Machine-learning estimates, not calculations

* monoclinic ZrO2 (P21/c), Ge on Zr's site next to interstitial Cl: ML-HSE06 pair binding energy at total charge +2 0.66 eV
* HfO2 (Pca21), single As atom replacing O and Cu on the Hf sublattice on neighbouring sites: surrogate HSE06 defect-pair binding energy for As_O(+3) + Cu_Hf(-1) → As_O–Cu_Hf(+2) 4.45 eV
* 4H-SiC, interstitial Ni atom adjacent to the Si-on-C substitution: estimated HSE06 binding energy evaluated at the conduction band's bottom 0.48 eV
* 2H-WSe2, W_i defect with the Ge_W substitutional defect as its nearest neighbour: ML-predicted HSE06 binding energy of the 0 complex 2.19 eV
* silicon, 1NN complex of Co at an interstitial site with Si at an interstitial site: estimated HSE06 (remark: shallow levels aren't counted) energy of the +1/0 transition below the conduction band bottom 0.58 eV
* wurtzite ZnO (P63mc), Nb at a site normally held by Zn as a nearest neighbour of Ga on the Zn sublattice: estimated HSE06 (remark: shallow levels aren't counted) +4/+3 level relative to the VBM 1.14 eV
* α-quartz SiO2, Na_Si-Y_Si complex: ML-HSE06 binding energy (positive if they attract) (Na_Si(0) + Y_Si(0) → Na_Si–Y_Si(0)) 2.78 eV
* β-Si3N4, nearest-neighbor pair of a vacant Si site and Be replacing a Si atom: ML-HSE06 (remark: shallow levels aren't counted) -4/-5 level relative to the VBM 3.7 eV
* w-AlN, beryllium on the aluminum site paired with potassium replacing an aluminum atom: ML-estimated HSE06 binding energy for E_F pinned at the valence band's top 1.3 eV
* bulk hexagonal BN, La interstitial, q = +3: ML-r2SCAN migration barrier 0.8 eV
* CdTe (F-43m), migration of interstitial platinum, zinc-blende, charge +1: ML-predicted HSE06 migration barrier 0.5 eV
* ZnS, vacancy-mediated W_Zn (V_Zn partner), q = 0, zinc-blende: ML-estimated r2SCAN migration barrier 2 eV
* 2H-WS2 (P63/mmc), Re on W's site next to Sn on W's site: ML-predicted HSE06 binding energy of the complex formed via Re_W(+1) + Sn_W(-2) → Re_W–Sn_W(-1) 0.96 eV
* Hf0.5Zr0.5O2 in hafnia's polar orthorhombic form, with Hf and Zr in alternate (001) planes, Fe interstitial with charge +2: ML-r2SCAN activation energy for migration 2.27 eV
* CaF2, B_int, q = +1, fluorite-type: ML-r2SCAN long-range migration barrier 0.96 eV
* bixbyite In2O3 (Ia-3), F interstitial paired with interstitial O: ML-estimated HSE06 (remark: shallow levels aren't counted) ε(0/-1) referenced to the valence band edge 1.52 eV
* cubic BAs (F-43m), Mg atom occupying a B site next to P replacing an As atom: estimated HSE06 (remark: shallow levels aren't counted) 0/-1 transition level relative to the CBM (downward) 1.81 eV
* bixbyite Y2O3, vacancy-mediated Te_O (V_O partner), q = -2: surrogate HSE06 kinetic barrier to long-range diffusion 3.4 eV
* zinc-blende AlAs, +4 state of interstitially diffusing W: ML-estimated r2SCAN migration energy 1.78 eV
* wurtzite GaN, Hf substituting for Ga next to a single Li atom replacing Ga: ML-predicted HSE06 (remark: shallow levels aren't counted) transition level above valence band (+1/0) 0.13 eV
* zinc-blende GaP, nearest-neighbor pair of oxygen substituting for phosphorus and hafnium replacing a gallium atom: ML-estimated HSE06 (remark: shallow levels aren't counted) transition level above valence band (0/-1) 2.24 eV
* θ-Al2O3, complex of Cd occupying one Al site and the K interstitial at nearest-neighbour separation: surrogate HSE06 binding energy associated with Cd_Al(-1) + K_i(+1) → Cd_Al–K_i(0) 0.77 eV
* zinc-blende ZnSe, Se-site F with an adjacent Se vacancy in charge state -1: ML-r2SCAN activation energy for migration 2.34 eV
* bixbyite Sc2O3, B on Sc's site next to C on Sc's site: surrogate HSE06 (remark: shallow levels aren't counted) ε(-1/-3) above the valence band maximum 4.85 eV
* rutile GeO2 (P42/mnm), carbon on the germanium site next to substitutional calcium on the germanium sublattice: estimated HSE06 binding energy (attraction positive) for C_Ge(0) + Ca_Ge(-1) → C_Ge–Ca_Ge(-1) 1.29 eV
* GaAs (F-43m), Sn in interstitial configuration, q = +1, zinc-blende: ML-predicted r2SCAN migration barrier 1.01 eV
* diamond-cubic Ge (Fd-3m), nearest-neighbor pair of an extra, interstitial N atom and a Li_i interstitial: ML-estimated HSE06 binding energy associated with Li_i(+1) + N_i(-1) → Li_i–N_i(0) 1.05 eV
* zircon-type HfSiO4, complex of Sn substituting for Hf and Zn in place of one Hf atom: surrogate HSE06 stabilization energy of the pair in Sn_Hf(0) + Zn_Hf(+1) → Sn_Hf–Zn_Hf(+1) 0.13 eV
* antiferrodistortive SrTiO3, F substituting for O immediately neighbouring the Ag-on-Ti substitution: ML-predicted HSE06 energy lowering upon pairing, Ag_Ti(-3) + F_O(+1) → Ag_Ti–F_O(-2) 0.38 eV
* cuprite Cu2O, 1NN complex of Si on the Cu sublattice with interstitial N: estimated HSE06 energy released by the reaction Si_Cu(+1) + N_i(-1) → Si_Cu–N_i(0) 1.64 eV
* A-type La2O3, 1NN complex of substitutional C on the O site with the Br_O substitutional defect: ML-predicted HSE06 charge-neutral pair binding energy 2.36 eV
* InP, -1 state of vacancy-mediated Nb_In (V_In partner), zinc-blende: estimated r2SCAN migration barrier 1.76 eV